Machine-learning estimates, not calculations

Formula & Functional & Remark & W$_{sep}$ [J m-2] \\
\hline
SrPd$_{5}$(10$\bar{1}$0) (P6/mmm)/ZrNi$_{3}$(10$\bar{1}$0) (P6$_{3}$/mmc) interface & surrogate r2SCAN+rVV10 & - & 4.2 \\
Sb$_{2}$Te(0001) (P$\bar{3}$m1)/W(111) (Pm$\bar{3}$n) interface & surrogate r2SCAN+rVV10 & - & 3 \\
Pb(111) (Fm$\bar{3}$m)/Co(10$\bar{1}$1) (P6$_{3}$/mmc) interface & surrogate r2SCAN+rVV10 & - & 2.4 \\
CrO$_{2}$(110) (P4$_{2}$/mnm)/Fe$_{3}$C(010) (Pnma) interface & surrogate r2SCAN+rVV10 & - & 2.8 \\
Bi(0001) (R$\bar{3}$m)/V(110) (Im$\bar{3}$m) interface & surrogate r2SCAN+rVV10 & - & 1.5 \\
YB$_{2}$(11$\bar{2}$0) (P6/mmm)/Na$_{2}$O(110) (Fm$\bar{3}$m) interface & surrogate r2SCAN+rVV10 & this method failed a lab check: work of separation & 2.1 \\
Sr-terminated cubic perovskite-type SrMoO$_{3}$(001)–NiAl(110) interface & surrogate r2SCAN+rVV10 & this method has passed no lab check, and failed one on pairs that react & 1.2 \\
CaAl$_{4}$O$_{7}$(100) (C2/c)/Be$_{2}$C(111) (Fm$\bar{3}$m) interface & surrogate r2SCAN+rVV10 & - & 0.9 \\
LaH$_{2}$(111) (Fm$\bar{3}$m)/Pt$_{2}$Ge$_{3}$(001) (Pnma) interface & surrogate r2SCAN+rVV10 & - & 2 \\
rock salt-type NaCl(110)–W(110) interface & surrogate r2SCAN+rVV10 & this method failed a lab check: a work of adhesion's change between two substrates & 0.6 \\
V$_{8}$N(100) (P4$_{2}$/mnm)/MnBi(10$\bar{1}$0) (P6$_{3}$/mmc) interface & surrogate r2SCAN+rVV10 & - & 2.9 \\
Co$_{2}$FeAl(111) (Fm$\bar{3}$m)/TaSb$_{2}$(001) (C2/m) interface & surrogate r2SCAN+rVV10 & - & 4.2 \\